Estimates for ideal, clean interfaces

| Crystal | Method | Remark | Interfacial work of separation [J m-2] |
|---|---|---|---|
| orthorhombic TiSi(110) grown on MgCu2-type ZrW₂(100) | ML-predicted r²SCAN+rVV10 | - | 4.24 |
| Os(0001) on YTaO₄(010) | ML-predicted r²SCAN+rVV10 | this method failed a lab check: a work of adhesion's change between two substrates | 0.88 |
| Fe(110) on RuB₂(110) | ML-predicted r²SCAN+rVV10 | this method has passed no lab check, and failed one on pairs that react | 4.64 |
| orthorhombic TiSi(110) grown on chalcopyrite AgAlTe₂(110) | ML-predicted r²SCAN+rVV10 | this method failed a lab check: work of separation | 1.01 |
| cubic PbSe(111) grown on rhombohedral Ga₂O₃(0001) | ML-predicted r²SCAN+rVV10 | - | 0.91 |
| rhombohedral LiPb(01-12) grown on cubic Ta₃Al₂C(110) | ML-predicted r²SCAN+rVV10 | - | 1.98 |
| body-centered cubic Na(110) grown on orthorhombic YCuS₂(100) | ML-predicted r²SCAN+rVV10 | this method failed a lab check: work of separation | 0.74 |
| TiAl(101) on SnO₂(101) | ML-predicted r²SCAN+rVV10 | this method failed a lab check: a work of adhesion's change between two substrates | 4.56 |
| P-3m1 SrZn2P2(10-11) on R-3m RbTmS2(10-11) | ML-predicted r²SCAN+rVV10 | - | 0.62 |
| orthorhombic Pt₂Ge₃(100) grown on tetragonal MoSi₂(110) | ML-predicted r²SCAN+rVV10 | - | 2.97 |
| tetragonal Ni₃P(101) grown on hexagonal ScB₂(10-11) | ML-predicted r²SCAN+rVV10 | - | 3.72 |
| Pb(111) on Ni2B(101) (CuAl2 structure) | ML-predicted r²SCAN+rVV10 | this method has passed no lab check, and failed one on pairs that react | 2.4 |
| monoclinic LuTaO₄(010) grown on tetragonal SrWO₄(112) | ML-predicted r²SCAN+rVV10 | - | 1.08 |
| I4/m Nb4N5(100) on Pnma PdSi(101) | ML-predicted r²SCAN+rVV10 | - | 1.97 |
| orthorhombic Zr₂Se(100) grown on trigonal La₂O₂S(0001) | ML-predicted r²SCAN+rVV10 | this method failed a lab check: work of separation | 0.88 |
| Ag(111) on LaAlO3(10−10) (rhombohedral perovskite structure) | ML-predicted r²SCAN+rVV10 | this method failed a lab check: a work of adhesion's change between two substrates | 0.72 |
| cubic HfN(100) grown on cubic CdF₂(110) | ML-predicted r²SCAN+rVV10 | this method failed a lab check: work of separation | 2.53 |
| cubic CoSi(111) grown on cubic Fe₄N(111) | ML-predicted r²SCAN+rVV10 | - | 4.27 |
| full-Heusler Co₂FeGa(100) grown on tetragonal Ga₂AsP(100) [zincblende (110)] | ML-predicted r²SCAN+rVV10 | this method failed a lab check: work of separation | 2.58 |
| tetragonal Y₂BiO₂(001) grown on orthorhombic Ir₂Si(010) | ML-predicted r²SCAN+rVV10 | - | 3.24 |
| Pm-3m MgPd(111) on P63/mcm Zr5Si3(0001) | ML-predicted r²SCAN+rVV10 | - | 3.75 |
| cubic ScPd₃(100) grown on wurtzite-kesterite Ag₂ZnSiS₄(010) | ML-predicted r²SCAN+rVV10 | this method failed a lab check: work of separation | 1.66 |
| hexagonal NbN(10-12) grown on cubic V₃Si(100) | ML-predicted r²SCAN+rVV10 | - | 4.02 |
| rhombohedral CdCN₂(01-12) grown on tetragonal SrWO₄(001) | ML-predicted r²SCAN+rVV10 | - | 0.61 |
| cubic LaH₂(111) grown on NaCl-type KH(100) | ML-predicted r²SCAN+rVV10 | this method failed a lab check: work of separation | 0.36 |
| cubic SrTiO₃(100) grown on orthorhombic SiSe₂(010) | ML-predicted r²SCAN+rVV10 | - | 0.36 |
| cubic Laves phase MgCu₂(111) grown on rhombohedral RbLaSe₂(10-14) | ML-predicted r²SCAN+rVV10 | this method failed a lab check: work of separation | 0.96 |
| cubic ScPdSb(110) grown on cubic ZnSe₂(110) | ML-predicted r²SCAN+rVV10 | - | 1.94 |
| tetragonal CoPt(101) grown on hexagonal close-packed Os(0001) | ML-predicted r²SCAN+rVV10 | - | 5.31 |
| orthorhombic NiSi(001) grown on cubic RbBr(100) | ML-predicted r²SCAN+rVV10 | this method failed a lab check: work of separation | 0.4 |
| tetragonal PdS(110) grown on α-CaF₂(110) | ML-predicted r²SCAN+rVV10 | - | 0.29 |
| Pt(111) on MoN-ended MoN(11−20) (δ-MoN structure) | ML-predicted r²SCAN+rVV10 | this method has passed no lab check, and failed one on pairs that react | 3.62 |